Neither calculated nor measured, every value below is a machine-learned model's estimate of what the named method would find. Some random noise has been added.

We consider the Zn(0001)/FeB-type HfSi(111) junction incorporating 9.3 atoms/nm² of B (remark: not checked against measurements), for which the surrogate r2SCAN relaxed separation work is about 1.7 J/m².
If you need the relaxed work of separation for CuAl2-type Ni2B(101) coated with Pt(111), with F impurities at 4.2e14 cm⁻² at the boundary (remark: not checked against measurements), surrogate r2SCAN gives 1.8 J/m².
The surrogate r2SCAN+rVV10 number for the work of separation after relaxation of an overlayer of Al(111) on MgB-ended MgB2(10-14) (aluminium diboride structure) with a sheet density of 3.9e14 S atoms per cm² at the buried interface (remark: this method has passed no lab check, and failed one on pairs that react) is 1.30 J/m².
In surrogate HSE06, the pair binding strength (energy by which the neutral pair lies below its separate neutral constituents) associated with the Br_O substitutional defect and Cr at an interstitial site in adjacent positions in the rutile GeO2 lattice is -0.9 eV.
For reference, the surrogate HSE06 pairwise binding energy for BN (P63/mmc) with the Cr interstitial sitting right next to a single Co interstitial (remark: all defects neutral) is 2.04 eV.
Density functional theory with surrogate r2SCAN puts the segregation energy (final minus initial energy as the dopant leaves the semiconductor interior for the best interface site) for an extra Au atom between lattice sites at the CuTe (relaxed from COD 1526237)/Si(001) interface (remark: an idealized interface) at about -2.2 eV.
Result for the Fe-on-Cd substitution and the C_i defect side by side in zinc-blende CdTe, surrogate HSE06 level, pair binding energy (neutral charge states, negative if unbound): 3.37 eV.
For the Nb(110)/tugarinovite-type MoO2(010) stack with Cl at 0.95 monolayer coverage between the layers (remark: this method has passed no lab check, and failed one on pairs that react), surrogate r2SCAN+rVV10 gives the work of separation (relaxed separated slabs minus the joined interface, per unit area, with the impurity on its preferred side) as about 0.6 J/m².
For a system consisting of a single Bi atom replacing Se directly beside one Cl atom adsorbed on the sheet in monolayer WSe2, the surrogate HSE06 pair binding energy (neutral charge states, negative if unbound) is 1.5 eV.
The segregation energy that surrogate r2SCAN assigns to the Zr2Si (relaxed from COD 2310931)/SiGe(110) interface with Bi occupying one Si site (remark: an idealized interface) is -1.9 eV.
